Machine-learning estimates, not calculations

SrS(100) covered by HfB2(10-11) was studied in ML-predicted r2SCAN+rVV10 (remark: this method failed a lab check: work of separation), where its interface separation energy equals 0.98 J m-2.
Within ML-predicted r2SCAN+rVV10, C2/m TiO(001) on I4/mmm Y2BiO2(103) is found to have an interface separation energy of 1.73 J m-2.
CsPbCl3(110) covered by Y2C3(100) was studied in ML-predicted r2SCAN+rVV10 (remark: this method failed a lab check: work of separation), where its interface separation energy equals 1.09 J m-2.
PrScO3(100) covered by MgAl2O4(100) was studied in ML-predicted r2SCAN+rVV10, where its interface separation energy equals 2.35 J m-2.
Within ML-predicted r2SCAN+rVV10, WTe2(001) covered by CoSn(10-10) is found to have an interface separation energy of 0.86 J m-2.
the N-terminated ε-Fe2N-structured Ta2N(11−21)/Sc(0001) interface was studied in ML-predicted r2SCAN+rVV10 (remark: this method has passed no lab check, and failed one on pairs that react), where its work of interfacial separation per unit area equals 3.73 J m-2.
Within ML-predicted r2SCAN+rVV10, CaZn2As2(0001) covered by BaCu2Se2(101) is found to have an interface separation energy of 0.78 J m-2.
CoSi2(110) covered by Ta2N(0001) was studied in ML-predicted r2SCAN+rVV10, where its interface separation energy equals 5.12 J m-2.
Within ML-predicted r2SCAN+rVV10, Hf5Ge3(0001) covered by HfTe2(0001) is found to have an interface separation energy of 1.5 J m-2.
Within ML-predicted r2SCAN+rVV10, Pt(111) on ZrSi(111) (FeB structure) (remark: this method has passed no lab check, and failed one on pairs that react) is found to have a work of interfacial separation per unit area of 4.56 J m-2.
I4/mcm Co2B(101) on I-42d ZnSnAs2(110) was studied in ML-predicted r2SCAN+rVV10 (remark: this method failed a lab check: work of separation), where its interface separation energy equals 2.21 J m-2.
Within ML-predicted r2SCAN+rVV10, InTaO4(110) covered by Sc4C3(110) is found to have an interface separation energy of 3.92 J m-2.